Machine-learning estimates, not calculations

Pnnm Pd2B(010) on P4/mbm Hf3Si2(100) | estimated r²SCAN+rVV10 | interfacial work of separation 4.2 J/m2
F-43m HfPdSn(110) on P63mc BeO(10-10) | estimated r²SCAN+rVV10 | interfacial work of separation 1.2 J/m2
GeSe(001) grown on KF(100) | estimated r²SCAN+rVV10 | interfacial work of separation 0.2 J/m2
PtTe₂(0001) grown on Y₄C₅(010) | estimated r²SCAN+rVV10 | interfacial work of separation 1.6 J/m2
LiO(101̄0) grown on Sb₂Te₂Se(0001) | estimated r²SCAN+rVV10 | interfacial work of separation 0.2 J/m2
P63mc MgTe(10-10) on Fm-3m SrO(100) | estimated r²SCAN+rVV10 | interfacial work of separation 0.7 J/m2
Cmcm V2B3(010) on P63/mmc BN(0001) | estimated r²SCAN+rVV10 (remark: this method failed a lab check: work of separation) | interfacial work of separation 1.3 J/m2
Pm-3m SrMg(110) on Pm-3m YPd3(111) | estimated r²SCAN+rVV10 | interfacial work of separation 2.2 J/m2
NbC(100) grown on ZrRh₃(110) | estimated r²SCAN+rVV10 | interfacial work of separation 3.4 J/m2
AgMg(110) on a Si-terminated A15-structured V₃Si(111) substrate | estimated r²SCAN+rVV10 (remark: this method has passed no lab check, and failed one on pairs that react) | interfacial work of separation 2.3 J/m2
ScSi(010) grown on Ag(110) | estimated r²SCAN+rVV10 | interfacial work of separation 2.3 J/m2
Pd(110) grown on Ni(110) | estimated r²SCAN+rVV10 | interfacial work of separation 3.7 J/m2
NaO(101̄0) grown on LaYO₃(001) | estimated r²SCAN+rVV10 | interfacial work of separation 1.9 J/m2
R-3c GaF3(01-12) on Pmc21 AlInN2(010) [wurtzite (10-10)] | estimated r²SCAN+rVV10 | interfacial work of separation 1.2 J/m2
Rh₂P(110) grown on CaGeN₂(001) | estimated r²SCAN+rVV10 (remark: this method failed a lab check: work of separation) | interfacial work of separation 2.2 J/m2
I4/mmm NbPd3(001) on Pnma PdGe(101) | estimated r²SCAN+rVV10 | interfacial work of separation 3.4 J/m2